Estimates, from a fitted model

Yb0.92Ba0.08Mg2Bi2 is characterized by a room-temperature ML-estimated band gap of 0.37 eV.